Learned estimates of DFT results for possibly hypothetical materials

Calculations on Fe replacing In in In3AlP4 (P-43m) with ML-HSE06 hybrid DFT (remark: further charges may be stable) yield a transition level ε(0/-1) measured from the VBM of 0.82 eV.